Surrogate-model predictions

1. Pb(001) on ZrSi2(001) (C49 structure): ML-estimated r2SCAN+rVV10 (remark: this method has passed no lab check, and failed one on pairs that react) work of separation 1.17 J/m²
2. Ni(100) grown on InTaO4(11-1): ML-estimated r2SCAN+rVV10 (remark: this method failed a lab check: work of separation) work of separation 1.73 J/m²
3. Fd-3m YPt2(110) on Pnma YAlO3(001): ML-estimated r2SCAN+rVV10 (remark: this method failed a lab check: work of separation) work of separation 2.1 J/m²
4. P42/mnm MgF2(110) on Immm Sr2PdO3(001): ML-estimated r2SCAN+rVV10 work of separation 0.5 J/m²
5. Pb(100) grown on TaO2(100): ML-estimated r2SCAN+rVV10 work of separation 0.46 J/m²
6. Ni3P(110) grown on SnSe(010) (Cmcm): ML-estimated r2SCAN+rVV10 (remark: this method failed a lab check: work of separation) work of separation 1.27 J/m²
7. P-6m2 WC(10-10) on R32 Ni3S2(10-11): ML-estimated r2SCAN+rVV10 work of separation 2.45 J/m²
8. Pm-3m TbZn(100) on Fd-3m LiZn(111): ML-estimated r2SCAN+rVV10 work of separation 1.81 J/m²
9. MoN(10-10) grown on Ir(110): ML-estimated r2SCAN+rVV10 work of separation 4.65 J/m²
10. Bi2O2Te(103) grown on ZnSe(110): ML-estimated r2SCAN+rVV10 work of separation 0.51 J/m²
11. P-3m1 Ti2O(01-11) on Pmc21 InGaN2(100) [wurtzite (11-20)]: ML-estimated r2SCAN+rVV10 (remark: this method failed a lab check: work of separation) work of separation 3.37 J/m²
12. K(100) grown on SrWO4(001): ML-estimated r2SCAN+rVV10 (remark: this method failed a lab check: work of separation) work of separation 0.42 J/m²
13. SrSn(010) grown on BaSiF6(11-20): ML-estimated r2SCAN+rVV10 (remark: this method failed a lab check: work of separation) work of separation 0.49 J/m²
14. AuSn(10-11) grown on ZrNi3(0001): ML-estimated r2SCAN+rVV10 work of separation 2.73 J/m²
15. HoMg(110) grown on HfMo2(111): ML-estimated r2SCAN+rVV10 work of separation 3.35 J/m²
16. Pm-3m VRh3(100) on Pm-3m Ni3Si(100): ML-estimated r2SCAN+rVV10 work of separation 5.19 J/m²